Machine-learning estimates, not calculations

compound & theory & remark & W_sep [J/m2] \\
\hline
Pm-3m NbRh3(100) on Pnma Sr2Sn(001) & estimated r2SCAN+rVV10 & this method failed a lab check: work of separation & 2.49 \\
Mo-ended rhombohedral MoB2-type MoB2 (0001) with a Sr (001) overlayer & estimated r2SCAN+rVV10 & this method has passed no lab check, and failed one on pairs that react & 1.81 \\
SiTe2 (10-10)/PbTi3O7 (001) stack & estimated r2SCAN+rVV10 & this method failed a lab check: work of separation & 0.38 \\
P4/mmm NbIr(110) on P42/mnm IrO2(110) & estimated r2SCAN+rVV10 & - & 4.31 \\
TbPO4 (100)/AlSb (110) stack & estimated r2SCAN+rVV10 & - & 0.93 \\
Nb3Se4 (10-10)/LaRh (010) stack & estimated r2SCAN+rVV10 & - & 1.27 \\
LiPd (10-11)/Cu6Sn5 (001) stack & estimated r2SCAN+rVV10 & - & 2.22 \\
rutile-type ZnF2 (110) with an AgMg (110) overlayer & estimated r2SCAN+rVV10 & this method failed a lab check: a work of adhesion's change between two substrates & 1.05 \\